Surrogate-model predictions

| Crystal | Space group | System | Method | Result |
|---|---|---|---|---|
| monoclinic HfO2 | - | P–F defect pair (P(O)–F(i)) | estimated HSE06 | binding energy (positive if they attract) (Fermi level at mid-gap) 0.99 eV |
| bixbyite In2O3 | Ia-3, No. 206 | As–Fe defect pair (As(O)–Fe(i)) | ML-estimated HSE06 | binding energy (positive if they attract) (As_O(+1) + Fe_i(+1) → As_O–Fe_i(+2)) 0.8 eV |
| 4H-SiC | - | Cl–Co defect pair (Cl(C)–Co(i)) | ML-estimated HSE06 | binding energy (positive if they attract) (Cl_C(-1) + Co_i(0) → Cl_C–Co_i(-1)) 1.2 eV |
| theta-Al2O3 | C2/m | F on O's site next to Mo on Al's site | estimated HSE06 | binding energy (positive if they attract) (F_O(+1) + Mo_Al(+1) → F_O–Mo_Al(+2)) -0.53 eV |